Surrogate-model predictions

formula	functional	remark	work of separation [J m-2]
cubic silver(110) grown on orthorhombic calcium metaniobate (100)	ML-predicted r2SCAN+rVV10	this method failed a lab check: work of separation	0.5
I4/mcm Nb5Ge3(110) on P-6m2 WC(11-20)	ML-predicted r2SCAN+rVV10	-	4.8
tetragonal TaRu(101) grown on trigonal Co2AlSi2(01-11)	ML-predicted r2SCAN+rVV10	-	3.8
hexagonal hafnium diboride (10-11) grown on hexagonal molybdenum phosphide (10-10)	ML-predicted r2SCAN+rVV10	-	3.2
hexagonal holmium(0001) grown on rhombohedral RbNdS2(0001)	ML-predicted r2SCAN+rVV10	this method failed a lab check: work of separation	0.4
orthorhombic zirconium disilicide (001) grown on cubic TiRe(111)	ML-predicted r2SCAN+rVV10	-	4.3
cubic ErMg(110) grown on hexagonal gallium nitride (11-20)	ML-predicted r2SCAN+rVV10	this method failed a lab check: work of separation	2.8
cubic PtIn2(110) grown on hexagonal vanadium aluminum carbide (10-10)	ML-predicted r2SCAN+rVV10	-	1.6
tetragonal diplatinum silicide (101) grown on cubic NdCd(111)	ML-predicted r2SCAN+rVV10	-	3
cubic silver(100) grown on hexagonal beryllium oxide (11-20)	ML-predicted r2SCAN+rVV10	this method failed a lab check: work of separation	0.5
P21/m Nb2Se3(10-1) on P4/ncc Sr3SiO5(110)	ML-predicted r2SCAN+rVV10	this method failed a lab check: work of separation	1
tetragonal niobium arsenide (101) grown on hexagonal indium nitride (0001)B	ML-predicted r2SCAN+rVV10	this method failed a lab check: work of separation	2.6
orthorhombic hafnium digermanide (010) grown on hexagonal Nb2AlC(0001)	ML-predicted r2SCAN+rVV10	-	4.6
I4/mmm Bi2O2Se(101) on R-3m CdCl2(0001)	ML-predicted r2SCAN+rVV10	-	0.3
Cmcm NbB(010) on Pm-3m MgAg(100)	ML-predicted r2SCAN+rVV10	-	3.5
tetragonal yttrium disilicide (001) grown on orthorhombic BaCu2S2(100)	ML-predicted r2SCAN+rVV10	this method failed a lab check: work of separation	2
cubic scandium trialuminide (110) grown on tetragonal pentamolybdenum trisilicide (110)	ML-predicted r2SCAN+rVV10	-	3.2
cubic magnesium stannide (110) grown on cubic titanium nickel tin (110)	ML-predicted r2SCAN+rVV10	-	1.9
Pm-3m ScPt3(110) on Pm-3m YMg(110)	ML-predicted r2SCAN+rVV10	-	4.9
cubic zinc aluminate (111) grown on rhombohedral AgScO2(0001)	ML-predicted r2SCAN+rVV10	-	3.1
tetragonal BaNb4O6(001) grown on orthorhombic silver sulfate (001)	ML-predicted r2SCAN+rVV10	this method failed a lab check: work of separation	1.2
P6422 TaSi2(10-10) on Fm-3m Li2S(110)	ML-predicted r2SCAN+rVV10	this method failed a lab check: work of separation	1.1
cubic nickel(100) grown on hexagonal YCu5(10-10)	ML-predicted r2SCAN+rVV10	-	3.8
monoclinic tantalum diarsenide (20-1) grown on cubic lutetium monosulfide (100)	ML-predicted r2SCAN+rVV10	-	2
hexagonal LaGa2(0001) grown on hexagonal tantalum digermanide (0001)	ML-predicted r2SCAN+rVV10	-	2.6
Fm-3m VN(100) on P213 CoSi(110)	ML-predicted r2SCAN+rVV10	-	1.5
cubic cobalt disilicide (110) grown on cubic YPt2(100)	ML-predicted r2SCAN+rVV10	-	3.5
tetragonal FeNi(001) grown on triclinic Te3SeO8(001)	ML-predicted r2SCAN+rVV10	this method failed a lab check: work of separation	2.8
Pb(001) on CaMoO4(112) (scheelite structure)	ML-predicted r2SCAN+rVV10	this method failed a lab check: a work of adhesion's change between two substrates	0.4
tetragonal FeNi(100) grown on hexagonal Y5Ge3(10-10)	ML-predicted r2SCAN+rVV10	-	3.4
hexagonal tantalum disulfide (0001) grown on cubic Mo3Ge(100)	ML-predicted r2SCAN+rVV10	-	2.2
cubic YPt2(100) grown on tetragonal FeNi(001)	ML-predicted r2SCAN+rVV10	-	3.6